Estimates, from a fitted model

# ML-estimated formation enthalpy [eV/atom]
americium disulfide, -1.9
thorium diboride, -0.72
UI2O6, -1.6
Th3O10, -3.0
U5Tl3, -0.03
Ti2.72U0.28O6, -3.3
PaSe13, -0.26
UZn3O6, -2.4